Machine-learning estimates, not calculations

surrogate r2SCAN+rVV10 run on PrMg2 (111) grown on ZrW2 (111) finished: work of separation = 3.3 J/m²
surrogate r2SCAN+rVV10 run on MgCl2 (0001) grown on YPtSb (110) finished: work of separation = 0.3 J/m²
surrogate r2SCAN+rVV10 run on AlF3 (10-14) grown on SrF2 (110) finished: work of separation = 0.6 J/m²
surrogate r2SCAN+rVV10 run on Pb (100) grown on MoGe2 (100) finished: work of separation = 1.6 J/m²